Estimates for ideal, clean interfaces

compound	method	remark	work of separation [J m⁻²]
Fe (100) covered by PdSi (011)	ML-estimated r²SCAN+rVV10	-	3.76
KMgF3 (100) covered by SrRuO3 (010)	ML-estimated r²SCAN+rVV10	this method failed a lab check: work of separation	1.94
P-6m2 WC(11-20) on R3m NiS(11-20)	ML-estimated r²SCAN+rVV10	-	2.8
Fm-3m Ni(100) on R-3m PdCoO2(01-12)	ML-estimated r²SCAN+rVV10	-	3.08